Output of a DFT surrogate.

C20H20N2O8Zn (space group P-1) was studied in ML-HSE06 hybrid DFT, where its ε_∞ equals 2.9.

A dilute Cu solute in Rh (space group Fm-3m) was studied in ML-r2SCAN meta-GGA, where its enthalpy of solution from the pure element equals 0.3 eV.